Predictions of a model fitted to DFT for materials that may not exist (not calculations)

ML-r²SCAN run on La₂HfN₂S₂ (I4/mmm) finished: bulk modulus of elasticity = 117 GPa
ML-r²SCAN run on In₂Ag₃Ge₂ (C2/m) finished: bulk modulus of elasticity = 64 GPa
ML-r2SCAN+rVV10 run on C₂₀H₂₂N₂O₁₀Pb₂Mg (C2/m) finished: bulk modulus of elasticity = 19 GPa
ML-r²SCAN run on VZn₂Si₆AgIr₆ (C2) finished: bulk modulus of elasticity = 197 GPa